Estimated by a model fitted to DFT

Compound	Symmetry	Case	Method	Remark	Result
wurtzite aluminium nitride	-	nearest-neighbor As_N–V_Al pair	surrogate HSE06	shallow levels aren't counted	transition level above valence band (-1/-2) 3.56 eV
monoclinic zirconium oxide	P2_1/c, monoclinic	nearest-neighbor Sc_Zr–Cu_i pair	estimated HSE06	shallow levels aren't counted	transition level above valence band (+2/+1) 0.68 eV